formula  method  remark  result
single-layer ZrSe2 on a Zr(10-10) electrode  ML-r2SCAN+rVV10  -  unrelaxed work of separation 2.46 J/m²
InAs0.875Sb0.125/In0.25Al0.75As0.5625Sb0.4375 on In0.25Ga0.75Sb(001)  ML-HSE06 + spin-orbit coupling  this method failed a lab check  electron barrier from the first layer into the second 1.08 eV
glassy (TiO2)0.817(Nb2O5)0.183  ML-r2SCAN+rVV10  a learned potential made the glass  Young's modulus 104 GPa
Pnma Co2Si(100) on P2/c Lu2WO6(001)  ML-r2SCAN+rVV10 with HSE06 band edges  this method failed a lab check  electron barrier 1.10 eV